Approximate values from a learned model for real and hypothetical materials:

Formula; Space group; Method; Bulk modulus [GPa]
AlIr7; Fm-3m, cubic; ML-r²SCAN; 343